Properties predicted by machine learning (not calculations)

At the ML-r2SCAN+rVV10 level, Rb2PaI4Cl2 (C2) shows a hole density of states mass of 20.0 m_e. According to ML-r2SCAN+rVV10, C4H16Cl3ZrO4 (P-1) has a hole density of states mass of 10.8 m_e. According to ML-DFT (r2SCAN), LaGdO2(O2) (Cm) has a hole density of states mass of 4.8 m_e. At the ML-DFT (r2SCAN) level, Ca4CeHf2PbO12 (P1) shows a hole density of states mass of 5.5 m_e.